# Approximate values from a learned model (not first-principles results)

We ran ML-r²SCAN on AlN(000-1) covered by CoSn2 and found that its specific interface energy γ_i is 1.8 J/m².
We ran an ML model of a dielectric-dependent hybrid with spin–orbit coupling on the PbSnO3/NaNbO3 heterojunction, coherently strained to (001)-oriented LaScO3 (remark: this method failed a lab check) and found that its conduction band lineup (second layer measured from the first layer) is -0.4 eV.
We ran ML-r2SCAN+rVV10 on melt-quenched amorphous (SiO2)0.701(B2O3)0.162(K2O)0.136 (remark: a learned potential made the glass) and found that its density ρ is 2.1 g/cm^3.
We ran ML-r2SCAN and HSE06 on Ba7MnAl16O32 (No. 1) and found that its ε_inf is 2.8.
When CdAg2Sn2Se4S2 (No. 1) is calculated with ML-r²SCAN, the m_h is 0.9 m0.
When melt-quenched amorphous Ge45Si25Sb16Te14 (at.%) is calculated with ML-r2SCAN+D3 (remark: a learned potential made the glass), the estimated gap without tail states is 1.2 eV.
When SrAl2Sb2(PO4)6 (No. 148) is calculated with ML-r2SCAN+U and HSE06, the ε_inf is 2.6.
When melt-quenched amorphous As6Sb20Se74 (at.%) is calculated with ML-HSE (remark: a learned potential made the glass), the estimated gap without tail states is 1.5 eV.